Estimates, from a fitted model

Columns: ML-estimated work function [eV]; ML-estimated mean atomic volume [Å³/atom]; ML-estimated Debye temperature [K]
Nd₄DySeS₃Br₇ | 4.5, 27.4, 198
Bi₂Te₄Se₃ | 5.0, 30.4, 149
Ge8Mo11 | 4.6, 15.14, 468
IrSi0.96Sn0.04 | 5.1, 14.03, 301
ScTaO4 (space group C2/m) | 5.0, 13.09, 461
La0.5Ca0.5B6 | 2.8, 9.80, 897
hexagonal Ta₃GeS₆ (space group P6₃/mcm) | 4.6, 19.32, 291
Ru₀.₆₂Co₀.₃₈B₆.₂ | 5.3, 7.53, 962
CsAlSe₃ | 4.4, 32.4, 141
MnPdS₂ | 5.0, 18.53, 257
La₀.₆₇Sr₀.₃₃B₆ | 2.5, 10.26, 799
Cd₀.₁₅Zn₂.₈₅N₂ | 4.6, 11.81, 424
ZrO0.53Se1.47 | 4.9, 21.0, 259
Ta0.4Nb0.6 | 4.3, 18.07, 256
La₂CuTe₂S₃ | 4.7, 24.6, 242
Mg₀.₉₈Ca₀.₀₂S | 4.7, 17.79, 535
Ce₀.₈₅Pr₀.₁₅B₆.₂ | 2.5, 10.12, 678
CrAsS₄ | 4.9, 20.6, 268
Rb₅Ti₆CuTe₂₇ | 4.3, 33.6, 147
KGeBr₃ (potassium germanium tribromide) | 4.7, 33.4, 141
KSnCl₃ (potassium tin trichloride) | 4.5, 30.0, 168
SeLi | 4.8, 19.82, 262
Cd₀.₀₅Cu₀.₉₅Bi₂O₄ | 5.7, 15.05, 246
SnTe2 (space group P-3m1) | 5.1, 31.1, 151